Estimates for ideal, clean interfaces

At the estimated r²SCAN+rVV10 level, Hf (10-11) on a WC (10-10) substrate shows a work of separation of 5.37 J/m².